Estimated by a model fitted to DFT

crystal & case & theory & remark & result \\
\hline
polar orthorhombic HfO2 & extra, interstitial C atom paired with a Cu interstitial & ML-predicted HSE06 & - & charge-conserving binding energy for C_i(+4) + Cu_i(+1) → C_i–Cu_i(+5) -0.13 eV \\
wurtzite GaN & S_N substitutional defect in the first coordination shell of a single N vacancy & ML-estimated HSE06 & shallow levels aren't counted & (+2/+1) level measured from the valence band maximum 2.43 eV \\